compound & space group & system & theory & IP [eV] \\
\hline
Gd$_{8}$Lu$_{4}$Ga$_{3}$Sb$_{3}$S$_{27}$ & C2 & (210) slab, from the bulk band edges & ML-HSE & 6.07 \\
H$_{3}$P$_{7}$O$_{9}$ & P$\bar{1}$ & (10$\bar{2}$) slab, from the bulk band edges & ML-r²SCAN & 6.45 \\